Calculated results with some random noise added

baddeleyite-type hafnium oxide, Lu–Si defect pair (Lu_Hf–Si_Hf)
functional: approximate hybrid DFT (HSE06)
remark: the host may rearrange around Lu_Hf–Si_Hf(+1)
complex binding energy (positive = bound) for Lu_Hf^0 + Si_Hf^+ ⇌ (Lu_Hf-Si_Hf)^+: 0.68 eV